{"compound": "Sc4MoN4", "space_group": "I4/m", "method": "ML-DFT (r2SCAN)", "unscreened plasma frequency [eV]": 2.90}
{"compound": "YRuGaSb3", "space_group": "P4/nmm, no. 129", "method": "ML-r2SCAN+rVV10", "unscreened plasma frequency [eV]": 4.26}
{"compound": "Pd9InSi2", "space_group": "P4/mmm, no. 123", "method": "ML-DFT (r2SCAN)", "unscreened plasma frequency [eV]": 3.55}
{"compound": "AlSn2Bi", "space_group": "P3m1, no. 156", "method": "ML-r2SCAN+rVV10", "unscreened plasma frequency [eV]": 4.32}
{"compound": "CaAg2Au2", "space_group": "I4/mmm, no. 139", "method": "ML-DFT (r2SCAN)", "unscreened plasma frequency [eV]": 5.71}
{"compound": "Y2TePt4", "space_group": "R-3m, no. 166", "method": "ML-DFT (r2SCAN)", "unscreened plasma frequency [eV]": 2.97}
{"compound": "Ta3Ir4Zn", "space_group": "P2/m, no. 10", "method": "ML-DFT (r2SCAN)", "unscreened plasma frequency [eV]": 5.56}
{"compound": "Ho4Ag3B5Pd6Pt15", "space_group": "Fm-3m, no. 225", "method": "ML-DFT (r2SCAN)", "unscreened plasma frequency [eV]": 2.76}
{"compound": "Y3RhRu3Sn2", "space_group": "P-62m, no. 189", "method": "ML-DFT (r2SCAN)", "unscreened plasma frequency [eV]": 3.06}
{"compound": "Ti3MnFe5Ag9", "space_group": "P4/mmm, no. 123", "method": "ML-DFT (r2SCAN)", "unscreened plasma frequency [eV]": 3.76}
{"compound": "Sc3TiPd12", "space_group": "P4/mmm", "method": "ML-DFT (r2SCAN)", "unscreened plasma frequency [eV]": 3.77}
{"compound": "TaMn4S8", "space_group": "P6_3/mmc, no. 194", "method": "ML-DFT (r2SCAN)", "unscreened plasma frequency [eV]": 1.59}